Estimated by a model fitted to DFT

{"formula": "Fm-3m HfC(100) on Pm-3m HoTl(100)", "xc": "estimated r²SCAN+rVV10", "work of separation (WoS) [J/m²]": 2.44}
{"formula": "HfMo2(110) [Fd-3m]/Cu3NbS4(110) [P-43m]", "xc": "estimated r²SCAN+rVV10", "remark": "this method failed a lab check: work of separation", "work of separation (WoS) [J/m²]": 3.03}
{"formula": "P6/mmm LaGa2(0001) on P-6m2 NbN(10-10)", "xc": "estimated r²SCAN+rVV10", "work of separation (WoS) [J/m²]": 2.88}
{"formula": "FeCo(110) [Pm-3m]/Zr2Si(101) [I4/mcm]", "xc": "estimated r²SCAN+rVV10", "work of separation (WoS) [J/m²]": 3.52}
{"formula": "Y(0001) on VC(110) (rock salt structure)", "xc": "estimated r²SCAN+rVV10", "remark": "this method has passed no lab check, and failed one on pairs that react", "interfacial cleavage energy [J/m²]": 4.43}
{"formula": "ZrTe2(0001) [P-3m1]/Ta(110) [Im-3m]", "xc": "estimated r²SCAN+rVV10", "work of separation (WoS) [J/m²]": 1.71}
{"formula": "P4/nmm ZrS(001) on Pm-3m TbZn(100)", "xc": "estimated r²SCAN+rVV10", "work of separation (WoS) [J/m²]": 2.28}
{"formula": "P63/mmc MnAs(10-10) on Fm-3m DyH2(111)", "xc": "estimated r²SCAN+rVV10", "work of separation (WoS) [J/m²]": 1.53}
{"formula": "Zn2SnO4(101) [Imma] [spinel (111)]/6H SiC(0001)B", "xc": "estimated r²SCAN+rVV10", "work of separation (WoS) [J/m²]": 3.12}
{"formula": "ThNi2(0001) [P6/mmm]/BaAg5(0001) [P6/mmm]", "xc": "estimated r²SCAN+rVV10", "work of separation (WoS) [J/m²]": 2.45}
{"formula": "CrSb(10-10) [P6_3/mmc]/Bi3Se4(0001) [R-3m]", "xc": "estimated r²SCAN+rVV10", "work of separation (WoS) [J/m²]": 0.77}
{"formula": "Fd-3m LaNi2(110) on Cmc21 Si2N2O(110)", "xc": "estimated r²SCAN+rVV10", "remark": "this method failed a lab check: work of separation", "work of separation (WoS) [J/m²]": 2.86}